Machine-learning estimates, not calculations

- cubic MgPd(100) on a fcc Pt(110) substrate: ML-r2SCAN+rVV10 work of separation 4.09 J/m²